crystal & space group & method & bulk modulus [GPa] \\
\hline
Ca₈Mn₃PbN₈ & Amm2, orthorhombic & ML-r2SCAN meta-GGA & 77 \\
AuRuB2 & Pnma & ML-r2SCAN meta-GGA & 225 \\
Sr$_3$SnO$_4$ & Pmn2$_1$, #31 & ML-r2SCAN meta-GGA & 60 \\
Rb$_4$Li$_8$In$_3$Sb & I4/mmm, #139 & ML-r2SCAN meta-GGA & 12 \\
SrGa2 & P6/mmm & ML-r2SCAN+rVV10 & 48 \\
HfSn2Se4 & R-3m & ML-r2SCAN meta-GGA & 23 \\
Sr3Ce4Mn3Mo2N8 & P2/c & ML-r2SCAN meta-GGA & 93 \\
BaAuO$_2$ & C2/m, #12 & ML-r2SCAN meta-GGA & 77 \\
Rb$_2$MgU$_2$Se$_6$ & C2/m, #12 & ML-r2SCAN+rVV10 & 30 \\
ZrPS & Immm, #71 & ML-r2SCAN+rVV10 & 117 \\
Mg$_8$Cu$_2$AgIn$_3$ & R-3, #148 & ML-r2SCAN meta-GGA & 53 \\
MgZr2S4 & Fd-3m & ML-r2SCAN meta-GGA & 84 \\
Ag$_2$In$_2$O$_3$S & C2, #5 & ML-r2SCAN+rVV10 & 87 \\
La3AuNi3 & C2/m & ML-r2SCAN meta-GGA & 65 \\
ScY$_4$Mo$_5$ & P4/mmm, #123 & ML-r2SCAN meta-GGA & 88 \\
AlZr3 & P4/mmm & ML-r2SCAN meta-GGA & 100 \\
Ni$_8$Sn & I4/mmm, #139 & ML-r2SCAN meta-GGA & 200 \\
Tl$_2$BaSiTe$_4$ & Ama2, #40 & ML-r2SCAN+rVV10 & 23 \\
Zr$_3$CdB$_4$ & P-6m2, #187 & ML-DFT (PBEsol) & 159 \\
BaSr3Mg4BiSb3N2 & R3m & ML-r2SCAN meta-GGA & 48 \\
NiGa3 & Cmcm & ML-r2SCAN meta-GGA & 107 \\
Mg$_3$PtSi$_3$ & Cmcm, #63 & ML-r2SCAN meta-GGA & 92 \\
Ag2NiS2 & P-421m & ML-r2SCAN meta-GGA & 77 \\
Sr3SbSe4 & I4/mmm & ML-r2SCAN+rVV10 & 48 \\